Values estimated by a neural network for real and hypothetical materials (not first-principles results).

Calculations on Br16Cl8Fe6Sr3 [P-1] with ML-r2SCAN+U+rVV10 yield an effective mass of holes of 6 m_0.
With ML-r2SCAN meta-GGA, we obtain for the BiCa/a-SiO2 interface (remark: a learned potential made the glass; this method failed a lab check) an effective work function (EWF) of 3.3 eV.
With ML-r2SCAN with HSE06 band edges, we obtain for copper replacing barium in BaO3Sn2 [C2/c] (growth conditions most conducive to defect formation) (remark: further charges may be stable) a defect formation energy E^f for a mid-gap Fermi level of 1.5 eV.
With ML-r2SCAN meta-GGA, we obtain for GaO2Rb [Pbca] a predicted E_gap of 3.8 eV.
With ML-HSE06 hybrid DFT, we obtain for AlHfRhV [F-43m] an electronic part of the relative permittivity (εel) of 19.
With ML-HSE06 hybrid DFT, we obtain for La2O2Se2Sr [I2_12_12_1] a predicted E_gap of 3.4 eV.
With ML-r2SCAN+rVV10, we obtain for TlBiP2Se6 [P21] an average electron effective mass of 1.0 m_0.
Calculations on an In0.375Al0.4375Ga0.1875As/AlAs heterostructure (substrate: AlP(001)) with ML-HSE06 with spin–orbit coupling (remark: this method failed a lab check) yield a conduction band offset Ec(second layer) − Ec(first layer) of -0.2 eV.
With ML-r2SCAN meta-GGA, we obtain for the Os3Hf/a-Al2O3 interface (remark: a learned potential made the glass) an unrelaxed interfacial separation energy per unit area of 2.8 J m-2.
With ML-r2SCAN+rVV10, we obtain for H2I36K28Rb8Se [P2_1/c] a predicted E_gap of 3.3 eV.
Calculations on monolayer HfS2 on Ti3C2Cl2 with ML-r2SCAN+rVV10 with HSE06 band edges (remark: this method failed a lab check) yield a φBn of 0.2 eV.
Calculations on cadmium metaniobate [P-31m] with ML-r2SCAN meta-GGA yield a bulk elastic modulus of 134 GPa.